# ML estimates

* hexagonal SrRh3Cu2 (P6/mmm, #191): ML-r²SCAN lowest plasmon excitation energy 8.6 eV